Estimates for ideal, clean interfaces

compound; theory; ideal work of separation (W_sep) [J/m2]
monoclinic HfSe₃(001) deposited on cubic MgSe₂(110); ML-estimated r²SCAN+rVV10; 0.26